Throughout this document, values are a machine-learned model's estimates of what the named functional would produce, not calculations or measurements. Some random noise has been added.

Note that the ML-estimated hybrid DFT (HSE06) binding energy for neutral defects (> 0 is attractive) for Br on Ge's site next to Mn on Ge's site in diamond-cubic Ge (Fd-3m) is 1.9 eV.
Based on ML-estimated hybrid DFT (HSE06), the stepwise interstitial binding energy for Si containing Na at an interstitial site attached to a vacancy decorated with three Bi on adjacent substitutional sites (remark: all defects neutral) is estimated at about 1.1 eV.
For the Ta_i defect held at a cluster of three Zn substituted next to a vacancy in diamond cubic Si (Fd-3m), the ML-estimated hybrid DFT (HSE06) incremental binding energy (separate cluster and interstitial minus the combined complex, all neutral) is about 2.26 eV.
Method: ML-estimated hybrid DFT (HSE06); property: binding energy E_b (neutral pair from neutral constituents, positive if bound); structure: the fluorine–silver complex (F_Ge–Ag_i) in diamond-cubic germanium (No. 227); value: about 2.3 eV.
For the binding energy (positive if they attract) (between neutral defects) for a vacancy of Ge next to interstitial Al in zinc-blende SiGe (F-43m, an ordered alloy), the ML-estimated hybrid DFT (HSE06) value is 4.7 eV.
For a monovacancy with two Sn substituted in its first shell in diamond-cubic germanium after capturing a single Al interstitial, the capture energy (drop in energy on adding one neutral interstitial to the neutral cluster) at the ML-estimated hybrid DFT (HSE06) level of theory is about 4.3 eV.
For the binding energy (positive if they attract) (between neutral defects) for Mn on Si's site next to interstitial O in diamond cubic Si (Fd-3m), the ML-estimated hybrid DFT (HSE06) value is 0.6 eV.
